Machine-learning estimates, not calculations

Migration of the vanadium interstitial in β-Ga2O3 (space group C2/m, No. 12) (+2 charge state) was studied in ML-estimated DFT (r2SCAN), where its migration barrier equals 1.09 eV. Within estimated r2SCAN, interstitial Mg, q = 0 in SiGe, ordered as zinc blende (the real alloy is random) is found to have a migration barrier of 1.29 eV. Within surrogate r2SCAN, interstitial Au in the -1 charge state in cubic BN is found to have a diffusion barrier of 2.67 eV. Interstitially diffusing Fe with charge 0 in garnet Y3Al5O12 was studied in surrogate r2SCAN, where its migration barrier equals 0.48 eV.